Surrogate-model predictions

formula; functional; remark; result
film of cadmium(0001) on dititanium nitride (111) (anti-rutile structure); ML-predicted r²SCAN+rVV10; this method has passed no lab check, and failed one on pairs that react; interface separation energy 1.71 J m-2
P63/mmc Os(0001) on R-3m PdCoO2(0001); ML-predicted r²SCAN+rVV10; -; work of separation per unit area 6.05 J m-2
hexagonal Ta₃AlC₂(0001)/hexagonal ruthenium(10-10) interface; ML-predicted r²SCAN+rVV10; -; work of separation per unit area 6.23 J m-2
tetragonal NbRu(110)/cubic ZrIr₃(100) interface; ML-predicted r²SCAN+rVV10; -; work of separation per unit area 6.64 J m-2
tetragonal niobium phosphide (101)/cubic cadmium fluoride (111) interface; ML-predicted r²SCAN+rVV10; this method failed a lab check: work of separation; work of separation per unit area 1.23 J m-2
R-3c LaCuO3(10-14) on R-3m RbLaSe2(10-14); ML-predicted r²SCAN+rVV10; this method failed a lab check: work of separation; work of separation per unit area 1.02 J m-2
cubic lanthanum dihydride (111)/face-centered cubic thorium(100) interface; ML-predicted r²SCAN+rVV10; -; work of separation per unit area 1.59 J m-2
hexagonal AuSn(10-11)/triclinic HZO(110) [baddeleyite (110)] interface; ML-predicted r²SCAN+rVV10; this method failed a lab check: work of separation; work of separation per unit area 0.89 J m-2
P6/mmm LaGa2(0001) on P6/mmm TaB2(10-12); ML-predicted r²SCAN+rVV10; -; work of separation per unit area 2.85 J m-2
Cmcm HfSi2(010) on P42/nmc ZrO2(101); ML-predicted r²SCAN+rVV10; this method failed a lab check: work of separation; work of separation per unit area 1.56 J m-2
tetragonal Hf₅Te₄(110)/cubic PdCu₃(100) interface; ML-predicted r²SCAN+rVV10; -; work of separation per unit area 2.15 J m-2
A15 trichromium silicide (111)/CaF2-type nickel disilicide (111) interface; ML-predicted r²SCAN+rVV10; -; work of separation per unit area 4.4 J m-2
hexagonal BaAg₅(10-10)/orthorhombic silicon diselenide (110) interface; ML-predicted r²SCAN+rVV10; this method failed a lab check: work of separation; work of separation per unit area 0.57 J m-2
CuAu-type NbIr(101)/tetragonal Ta₂Ni(110) interface; ML-predicted r²SCAN+rVV10; -; work of separation per unit area 5.24 J m-2
cubic zinc telluride (100)/orthorhombic silicon diselenide (010) interface; ML-predicted r²SCAN+rVV10; -; work of separation per unit area 0.36 J m-2
Sb(0001) on ZnWO4(010) (wolframite structure); ML-predicted r²SCAN+rVV10; this method failed a lab check: a work of adhesion's change between two substrates; interface separation energy 0.3 J m-2
Fd-3m YPt2(110) on Pm-3m TiRu(100); ML-predicted r²SCAN+rVV10; -; work of separation per unit area 4.29 J m-2
hexagonal beryllium(10-11)/hexagonal Ti₂InN(0001) interface; ML-predicted r²SCAN+rVV10; -; work of separation per unit area 4.46 J m-2
hexagonal boron nitride (0001)/tetragonal palladium sulfide (001) interface; ML-predicted r²SCAN+rVV10; -; work of separation per unit area 0.42 J m-2
face-centered cubic gold(100)/α-Zn₂SiO₄(11-20) interface; ML-predicted r²SCAN+rVV10; this method failed a lab check: work of separation; work of separation per unit area 1.09 J m-2
cubic LaMg₂(111)/marcasite-type nickel diantimonide (010) interface; ML-predicted r²SCAN+rVV10; -; work of separation per unit area 2.43 J m-2
cubic silicon(110)/hexagonal YCuO₂(10-10) interface; ML-predicted r²SCAN+rVV10; -; work of separation per unit area 1.53 J m-2
hexagonal magnesium(0001)/trigonal CaIr₂P₂(0001) interface; ML-predicted r²SCAN+rVV10; this method failed a lab check: work of separation; work of separation per unit area 1.95 J m-2
hexagonal perovskite Ba₅Ta₄O₁₅(0001)/hexagonal tungsten diselenide (0001) interface; ML-predicted r²SCAN+rVV10; -; work of separation per unit area 0.38 J m-2